Approximate values from a learned model for possibly hypothetical materials:

ML-r2SCAN+rVV10 with HSE06 band edges predicts that monolayer PbI2 on Pt3Sn(111) (remark: this method failed a lab check) has an n-type barrier height of 0.56 eV.